ML-r2SCAN gives Be2Cd3B6O14 (P-1) a hole effective mass of 6.1 m₀.

ML-r2SCAN gives GaSeI (I41/a) a predicted band-gap energy of 2.48 eV.

ML-r2SCAN predicts that melt-quenched amorphous Al0.58B0.42O1.5 (remark: a learned potential made the glass) has a DC dielectric constant of 6.34.

ML-r²SCAN+rVV10 with HSE06 band edges gives bcc Mo(110) on top of tetragonal LaOF(100), lattice match 4 (remark: this method failed a lab check) a Schottky barrier Φ_n of 2.48 eV.

ML-r2SCAN predicts that Nd3N2SeBr (C2) has an enthalpy of formation of -1.91 eV per atom.

ML-HSE06 predicts that a Li_Sr center in SrF2 (strontium fluoride) (Fm-3m) (remark: further charges may be stable) has a transition level ε(0/1−) measured from the VBM of 1.36 eV.

ML-r²SCAN with HSE06's shift gives melt-quenched amorphous Ge0.1Sb0.16Se0.74 (remark: a learned potential made the glass; this method failed a lab check) a predicted optical band gap E_g from the Tauc plot of 1.45 eV.

ML-r²SCAN+U gives Ba3Mo2O7 (Immm) an enthalpy of formation of -2.68 eV per atom.

ML-r2SCAN predicts that CsTh6Al9Sn7As2 (P-6m2) has a bulk elastic modulus of 63 GPa.

ML-r²SCAN+rVV10 gives the CsKAgP (001) surface (P21/m) an E_surf of 0.35 J/m^2.

ML-r²SCAN+rVV10 with HSE06 band edges gives C2/c LaNbO4(010) on P63mc ZnO(10-10) a valence band discontinuity ΔE_v (positive if higher in LaNbO4) of -1.02 eV.

ML-r²SCAN with HSE06 band edges gives HfRh3 on Ge(110) (remark: this method failed a lab check) a Schottky barrier Φ_n of 0.60 eV.

ML-r²SCAN+rVV10 gives cubic CaF2(111) on top of rhombohedral Ga2O3(01-12) (remark: this method failed a lab check) an ideal work of separation of 1.01 J/m^2.

ML-r2SCAN predicts that Sr2BiMgO6 (P21/c) has a modulus of elasticity in shear of 48.9 GPa.

ML-r²SCAN+U+rVV10 predicts that Fe2(C2O4)(HVO4)2·4H2O (P21/c) has a predicted band-gap energy of 2.35 eV.

ML-vdW-DF3-opt2 predicts that Ba2Ag6PO7 (P-43m) has an enthalpy of formation of -1.32 eV per atom.

ML-r2SCAN predicts that AgGeAsO6 (P312) (temperature: 300) has a lattice contribution to the thermal conductivity at 300 K (directional average, single isotope per element, r2SCAN + BTE) of 13.7 W/(m·K).

ML-r²SCAN+rVV10 gives melt-quenched amorphous aluminum silicon oxynitride (Si/(Al+Si) = 0.12, N/(N+O) = 0.74) (remark: a learned potential made the glass) a tensile modulus of 223 GPa.

ML-r2SCAN gives Ca4Mg3Bi (R3m) an enthalpy of formation of -0.29 eV per atom.

ML-r2SCAN gives the CuBiSnSeS2 (010) surface (Cmcm) an E_surf of 0.21 J/m^2.

ML-r²SCAN+U gives LiNO3 (lithium nitrate) (C2/m) a predicted band-gap energy of 3.66 eV.

ML-r²SCAN with HSE06 band edges gives the Pd2B/Ge(110) interface (remark: this method failed a lab check) a Schottky barrier Φ_n of 0.58 eV.

ML-r2SCAN predicts that largely disordered Hf3Ga on an amorphous Al2O3 substrate (remark: a learned potential made the glass) has a work of adhesion W_ad for rigid separation of 3.73 J/m^2.

ML-RPBE predicts that the ReAu5In6Sb6 (10-11) surface (P-3) has a RPBE-calculated oxygen adsorption energy ΔE_O* of 0.48 eV.

ML-r2SCAN predicts that francisite-type BiCu3O2(SeO3)2I has a modulus of elasticity in shear of 27.3 GPa.

ML-HSE06 with spin-orbit coupling where it matters, averaged at 300 K predicts that CdSiSb2 (P41212) has a ⟨m_h*⟩ (HSE06) of 0.322 m₀.

ML-HSE06 gives the Ba2MgF6 (0001) surface (P-3m1) (from the bulk band edges) an ionization potential (IP) of 8.57 eV.

ML-r2SCAN gives Mn3Ru13 (Amm2) a predicted band-gap energy of 0.00 eV.

ML-HSE06 predicts that C13H12O2S2 (P21) has a predicted band-gap energy of 3.60 eV.

ML-r²SCAN+rVV10 with HSE06 band edges predicts that NaCl-type HoAs(100) on top of zircon-type ZrSiO4(110) (remark: this method failed a lab check; 4f levels left out) has a Schottky barrier Φ_n of 1.38 eV.

ML-r2SCAN predicts that LuIn2CoHgPd5 (Pmc21) has a ρ(300 K) of 23.0 uOhm cm.

ML-r²SCAN with HSE06 band edges gives the ZrAg/diamond(001) interface (remark: this method failed a lab check) a Schottky barrier Φ_n of 4.10 eV.